Machine-learning estimates, not calculations

crystal & functional & remark & result \\
\hline
Mo$_{3}$Ge(111)/Os(0001) junction & ML-r2SCAN+rVV10 & - & work per unit area to separate the interface into two free surfaces 5.22 J m⁻² \\
YNi$_{2}$(100)/HfH$_{2}$(101) junction & ML-r2SCAN+rVV10 & - & work per unit area to separate the interface into two free surfaces 2.63 J m⁻² \\
W(110) on top of CaWO$_{4}$(112) (scheelite type) & ML-r2SCAN+rVV10 & this method failed a lab check: a work of adhesion's change between two substrates & reversible work per unit area to separate the interface into two free surfaces 1.21 J m⁻² \\
VRh$_{3}$(110)/CaSnF$_{6}$(01$\bar{1}$2) junction & ML-r2SCAN+rVV10 & this method failed a lab check: work of separation & work per unit area to separate the interface into two free surfaces 0.98 J m⁻² \\
Ca(001) on top of SiO$_{2}$(110) (rutile structure) & ML-r2SCAN+rVV10 & this method failed a lab check: a work of adhesion's change between two substrates & reversible work per unit area to separate the interface into two free surfaces 1.37 J m⁻² \\
HoRh(111)/V$_{2}$AlC(0001) junction & ML-r2SCAN+rVV10 & - & work per unit area to separate the interface into two free surfaces 4.31 J m⁻² \\
TaC(100)/Nb$_{5}$Si$_{3}$(100) junction & ML-r2SCAN+rVV10 & - & work per unit area to separate the interface into two free surfaces 3.04 J m⁻² \\
LaZn$_{5}$(11$\bar{2}$1)/Li(110) junction & ML-r2SCAN+rVV10 & - & work per unit area to separate the interface into two free surfaces 1.66 J m⁻² \\
Ni$_{3}$Si(111)/cubic BN(111)A junction & ML-r2SCAN+rVV10 & this method failed a lab check: work of separation & work per unit area to separate the interface into two free surfaces 3.64 J m⁻² \\
Pm-3m BaNbO3(100) on P4/nmm BiOI(001) & ML-r2SCAN+rVV10 & this method failed a lab check: work of separation & work per unit area to separate the interface into two free surfaces 1.09 J m⁻² \\
Fm-3m Yb(111) on Fm-3m NiSi2(111) & ML-r2SCAN+rVV10 & - & work per unit area to separate the interface into two free surfaces 2.91 J m⁻² \\
Ag$_{3}$AsS$_{4}$(110)/hexagonal GaN(10$\bar{1}$0) junction & ML-r2SCAN+rVV10 & - & work per unit area to separate the interface into two free surfaces 0.93 J m⁻² \\